| Crystal | Symmetry | System | Functional | Remark | Result |
|---|---|---|---|---|---|
| Hg3Tl2S2F4 | No. 12 | (20-1)-oriented surface | ML-r2SCAN meta-GGA | - | specific surface energy 0.21 J/m2 |
| junction between AlxGa1−xN (x = 0.875) and InxAl1−xN (x = 0.25), strained to In0.0625Al0.9375N (0001) | - | - | ML-HSE06 + spin-orbit coupling | this method failed a lab check | Ec(In0.25Al0.75N) - Ec(Al0.875Ga0.125N) -1.19 eV |
| PtCu2Pd3 | No. 12 | - | ML-r2SCAN meta-GGA | - | enthalpy of formation -0.07 eV/atom |
| SrZr0.75Ge0.25O3/La0.5Y0.5ScO3 on NaTaO3(001) | - | - | an ML model of a dielectric-dependent hybrid + spin-orbit coupling | this method failed a lab check | Ec(La0.5Y0.5ScO3) - Ec(SrZr0.75Ge0.25O3) 0.74 eV |